Machine-learning estimates for possibly hypothetical materials (not calculations)

Calculations on O (Fm-3m) (at 300 K) with ML-DFT (r2SCAN) yield a median vg (heat carriers) of 5.17 km/s.
With ML-DFT (r2SCAN), we obtain for ZnUO4 (P21/c) (at 300 K) a median vg (heat carriers) of 2.31 km/s.
With ML-r²SCAN+U, we obtain for La3NbO7 (P212121) (at 300 K) a median vg (heat carriers) of 2.62 km/s.
With ML-r²SCAN+U, we obtain for Ra2CoSn2O7 (P-421m, #113) (at 300 K) a median vg (heat carriers) of 2.00 km/s.
Calculations on BaSc2S4 (Cmcm) (at 300 K) with ML-DFT (r2SCAN) yield a median vg (heat carriers) of 2.68 km/s.
With ML-DFT (r2SCAN), we obtain for zinc diphosphide (P43212, #96) (at 300 K) a median vg (heat carriers) of 3.19 km/s.
With ML-r²SCAN+rVV10, we obtain for TiMo3S8 (P-6m2) (at 300 K) a median vg (heat carriers) of 3.69 km/s.
With ML-DFT (r2SCAN), we obtain for Lu3Ga5O12 (Ia-3d) (at 300 K) a median vg (heat carriers) of 3.14 km/s.
Calculations on K6NbAs3O (P213, #198) (at 300 K) with ML-DFT (r2SCAN) yield a median vg (heat carriers) of 1.88 km/s.
Calculations on CaNb2O3(PO4)2 (C2/c, #15) (at 300 K) with ML-DFT (r2SCAN) yield a median vg (heat carriers) of 3.09 km/s.
Calculations on CuMgTa2O7 (P-1, #2) (at 300 K) with ML-DFT (r2SCAN) yield a median vg (heat carriers) of 2.82 km/s.
Calculations on LaPbF7 (P21/c) (at 300 K) with ML-DFT (r2SCAN) yield a median vg (heat carriers) of 1.98 km/s.